formula, symmetry, case, method, remark, result
amorphous Si35Te19Ba5Se41, -, -, ML-r²SCAN+rVV10, a learned potential made the glass, density 3.7 g/cm³
R-3m CuInO2(11-20) grown on P-4m2 AlInP2(100) [zincblende (110)], -, -, ML-r²SCAN+rVV10 with HSE06 band edges, -, valence offset (film less substrate) -0.4 eV
Fm-3m Ca(111) on P63/mmc AgAlO2(11-20), -, -, ML-r²SCAN+rVV10 with HSE06 band edges, this method failed a lab check, electron barrier 0.6 eV
Zr-terminated ZrB2(0001) (aluminium diboride structure) covered by Hf(0001), -, -, ML-r²SCAN+rVV10, this method failed a lab check, work of separation 4.0 J/m²
glassy Al27.4Hf13.5O41.4N17.7, -, -, ML-r2SCAN, a learned potential made the glass, static dielectric constant 13
Cs2CdI2Cl2, I4/mmm, -, ML-r²SCAN+rVV10, -, energy of formation -1.7 eV/atom
amorphous Al70Sb22Zr8 oxide, -, -, ML-r²SCAN+rVV10, a learned potential made the glass, formation energy -2.8 eV/atom
SrHfTiO5, C2/c, at 300 K, ML-r2SCAN, -, isotopically pure lattice thermal conductivity 2.4 W/(m K)
N-terminated Ta2N(11−21) (ε-Fe2N structure) covered by Ir(001), -, -, ML-r²SCAN+rVV10, this method failed a lab check, work of separation 4.0 J/m²
monolayer HfSe2 contacted by IrO2(110), -, -, ML-r²SCAN+rVV10 with HSE06 band edges, this method failed a lab check, electron barrier 0.9 eV
Hf5ZrC6(001), #12, -, ML-r2SCAN, -, surface energy 3.1 J/m2
Na2BaMgI6, #7, "I vacancy diffusion, ion charge: -1, path: the easiest", ML-r²SCAN on a learned potential's paths, -, migration barrier 0.4 eV
Mn2IrAs(021), #65, -, ML-r2SCAN, -, work function 4.3 eV
K3Rb9B4P8, #5, -, ML-DD-r²SCANH with spin-orbit coupling, -, predicted band gap 3.1 eV
Sr2AlGeP, #11, "Be at the Al position (Be_Al), in the growth that favours it most", ML-r²SCAN+rVV10 with HSE06 band edges, further charges may be stable, formation energy with Fermi level in mid gap 1.0 eV
P213 CoSi(110) on Cm AlGa3N4(010) [wurtzite (11-20)], -, -, ML-r²SCAN+rVV10 with HSE06 band edges, this method failed a lab check, electron barrier 1.3 eV